These calculated values have been blurred a little, so none is exact

Compound  Space group  Case  Theory  Remark  Result
HfZrO4  Pc  Ta-on-Hf substitution in the first coordination shell of substitutional Sc on the Hf site, an ordered alloy  approximate HSE06  some electrons of Sc_Hf–Ta_Hf(-4) may be the host's own; some electrons of Ta_Hf(-3) may be the host's own  pair binding energy (Sc_Hf(-1) + Ta_Hf(-3) → Sc_Hf–Ta_Hf(-4)) -0.42 eV
LiTaO3  -  +3 state of diffusing Co interstitials, rhombohedral  approximate r2SCAN  At the highest saddle the closed shell isn't the lowest electronic state; If the spin changes on the way, to 2 unpaired electrons, the barrier in r2SCAN could be as low as 1.93 eV; If the spin changes on the way, to 2 unpaired electrons, the barrier in HSE06 could be as low as 1.76 eV; If the spin changes on the way, to 4 unpaired electrons, the barrier in r2SCAN in the smaller cell could be as low as 2.35 eV  activation energy for migration (in all three dimensions) 2.51 eV
cubic Sc2O3  Ia-3  N on O's site next to N on O's site  approximate HSE06  -  fixed-charge binding energy for N_O(+1) + N_O(+2) → N_O–N_O(+3) 3.86 eV
sapphire (Al2O3)  -  Cl substituting for O with C occupying one O site as its nearest neighbour  approximate HSE06  C_O–Cl_O(-1) has rearranged away from the named sites; the host may rearrange around Cl_O(-1)  binding energy evaluated at the conduction band's bottom 1.35 eV
MgO  Fm-3m  S migration by the vacancy mechanism, rock-salt, on O's site, paired with a vacancy of O, charge 0  approximate HSE06  -  migration barrier (in all three dimensions) 4.94 eV
silicon  -  mobile interstitial Pt [0]  approximate r2SCAN  -  migration barrier (in all three dimensions) 0.26 eV
Y3Al5O12  -  +5 state of Sb_int, garnet  approximate r2SCAN  In r2SCAN a form with the displaced host atom further from the guest, or the host further rearranged, lies up to 0.6 eV below the lowest compact form  migration barrier (in all three dimensions) 2.01 eV
wurtzite GaN  -  complex of S at a site normally held by N and the F interstitial at nearest-neighbour separation  approximate HSE06  the host may rearrange around S_N–F_i(+2); F_i can rearrange into a lower defect  binding energy (attraction positive) for S_N(+1) + F_i(+1) → S_N–F_i(+2) 0.33 eV
diamond (C)  -  extra C atom between lattice sites next to a single As atom replacing C  approximate HSE06  -  binding energy (positive if they attract) (between neutral defects) 5.09 eV
c-In2O3  -  Hf on In's site next to Mo on In's site  approximate HSE06  -  E_B (neutral) -0.33 eV
α-quartz SiO2  -  C_O-Ga_Si pair  approximate HSE06  C_O–Ga_Si can rearrange into a lower defect  binding energy (attraction positive) for C_O(0) + Ga_Si(-1) → C_O–Ga_Si(-1) 0.14 eV
hexagonal La2O3  -  F on O's site next to N on O's site  approximate HSE06  a level of F_O(0) may be missing  binding energy, neutral complex from neutral partners 3.09 eV
AlAs  F-43m  S migration by the interstitial mechanism, zinc-blende, charge -2  approximate HSE06  -  migration barrier (in all three dimensions) 1.22 eV
monoclinic HfO2  -  nearest-neighbor pair of an oxygen atom at an interstitial site and substitutional silicon on the hafnium sublattice  approximate HSE06  -  pair binding energy for a Fermi level at mid-gap 0.64 eV
rutile GeO2  -  nearest-neighbor pair of a Sb_Ge substitution and Ga replacing a Ge atom  approximate HSE06  -  complex binding energy, Ga_Ge(-1) + Sb_Ge(+1) → Ga_Ge–Sb_Ge(0) 0.32 eV
wurtzite ZnO  -  1NN complex of substitutional Ag on the Zn site with N at a site normally held by O  approximate HSE06  -  binding energy in the neutral charge state 1.08 eV